A fitted model's guesses for real and hypothetical materials (not simulated directly)

With ML-r2SCAN, we obtain for the CaSi3/a-ZrO2 interface (remark: a learned potential made the glass) a work of adhesion W_ad for rigid separation of 2.07 J m⁻².
With ML-r2SCAN, we obtain for YbAu3 [Pmmn] a Drude plasma energy ħΩ_p of 3.82 eV.
With ML-r²SCAN+rVV10, we obtain for SmSF(001) covered by Sn(110) (remark: this method failed a lab check) a work of separation W_sep of 0.48 J m⁻².
Calculations on a-ZnO-SnO2-WO3 (molar ratio 66:27:7) with ML-r²SCAN with HSE06's shift (remark: a learned potential made the glass; this method failed a lab check) yield a predicted Tauc band gap of 2.72 eV.
With ML-r²SCAN+rVV10, we obtain for perovskite NaMoO3 a bulk elastic modulus of 212 GPa.
With ML-r²SCAN with HSE06 band edges, we obtain for H in an interstitial position in RuPS [P21/c] (at the defect's most favorable μ limit) (remark: further charges may be stable) a formation energy ΔE_f with the Fermi level at the center of the bandgap of 1.52 eV.
With ML-r²SCAN on a learned potential's paths, we obtain for Ta migration by the interstitial mechanism in Ta3Nb3Au [P-1] (path: the easiest) a migration energy of 0.38 eV.
With ML-r²SCAN with hybrid band edges, we obtain for the a-CaO/InAlAs2 insulator-semiconductor interface (remark: a learned potential made the glass; this method failed a lab check) a conduction band discontinuity ΔE_c (positive if higher in CaO) of 1.25 eV.
With ML-r2SCAN, we obtain for Ca3SrO4 [P21/c] a shear elastic modulus of 70 GPa.
With ML-r²SCAN with HSE06 band edges, we obtain for a Hf antisite on the Mn site in MnHf7O16 [P1] (at the defect's most favorable μ limit) (remark: further charges may be stable) a formation energy ΔE_f with the Fermi level at the center of the bandgap of 0.11 eV.
With ML-r²SCAN and r²SCAN+rVV10, we obtain for BiCaAlS4 [P21] a high-frequency relative permittivity of 6.11.
Calculations on CuTi2Se4 [P2/m] with ML-r2SCAN yield a ΔE_f of -1.09 eV atom⁻¹.
Calculations on Fm-3m ThSe(100) on P63mc BeO(10-10) with ML-r²SCAN+rVV10 with HSE06 band edges (remark: this method failed a lab check) yield an n-SBH of 3.96 eV.
Calculations on VRh6Sb [P4/mmm] with ML-PBEsol yield a bulk elastic modulus of 261 GPa.
With an ML model of the study of a defect (r²SCAN+rVV10, against HSE06's band edges), we obtain for H in an interstitial position in Cu2HgSiTe3S [Cm] (remark: further charges may be stable) a formation energy of the defect with the Fermi level at mid-gap, under growth conditions that favour it of 1.60 eV.
Calculations on Mg2Al2S5 (2L) with ML-r²SCAN+rVV10 (remark: this method failed a lab check) yield an ideal work of separation of 0.246 J m⁻².
Calculations on Ti2P2N [R-3m] with ML-r2SCAN yield a predicted energy band gap of 0.00 eV.
With ML-PBEsol + spin-orbit coupling, we obtain for BaLiAg3 [I4mm] a room-temperature resistivity of 21.5 μΩ-cm.
With ML-r2SCAN, we obtain for Ba13La6F43 [Amm2] a ΔE_f of -3.92 eV atom⁻¹.
Calculations on K3TlPu2S6 [Cm] with ML-r²SCAN and r²SCAN+rVV10 yield a static dielectric constant ε_0 of 14.9.
With ML-PBEsol, we obtain for Dy2ZnS4 [Fd-3m] (remark: 4f levels left out) a predicted energy band gap of 0.49 eV.
Calculations on SrO(100) on CaCN2(01-12) with ML-r²SCAN+rVV10 with HSE06 band edges yield a valence band discontinuity ΔE_v (positive if higher in SrO) of -0.17 eV.
With ML-r²SCAN+rVV10, we obtain for Ir(111) deposited on SnO2-terminated cubic perovskite-structured BaSnO3(001) (remark: this method failed a lab check) a work of separation W_sep of 1.93 J m⁻².
Calculations on RbAg3TeSe [C2/m] with ML-HSE06 yield a predicted energy band gap of 0.72 eV.